Estimated by a model fitted to DFT

With ML-HSE06, we obtain for the 1NN complex of Mg on the Al sublattice with Be substituting for Al in α-Al2O3 (remark: shallow levels aren't counted) a transition level above valence band (0/-1) of 1.35 eV.
Calculations on a Na_i interstitial beside a lanthanum atom occupying an aluminum site in wurtzite AlN with ML-estimated HSE06 yield an energy lowering upon pairing, La_Al(0) + Na_i(+1) → La_Al–Na_i(+1) of 0.26 eV.